Within ML-r2SCAN, a neutral praseodymium-site vacancy (VPr) in Pr$_2$Zn$_6$Sn$_3$ (P$\bar{6}$2m, hexagonal) (at the Pr-rich extreme) is found to have a formation energy of 3.1 eV.

Within ML-r2SCAN+rVV10, a neutral Se vacancy in WSe2 (P63/mmc) (Se-rich) is found to have a formation energy of 3.2 eV.

A neutral nitrogen-site vacancy (VN) in Mo$_3$BN$_5$ (P$\bar{1}$, triclinic) (at the N-rich extreme) was studied in ML-r2SCAN, where its formation energy equals 1.9 eV.

A neutral oxygen-site vacancy (VO) in Pr$_2$Zr$_3$Ga$_4$O$_{15}$ (Pnma, orthorhombic) (at the O-rich extreme) was studied in ML-r2SCAN, where its formation energy equals 4.8 eV.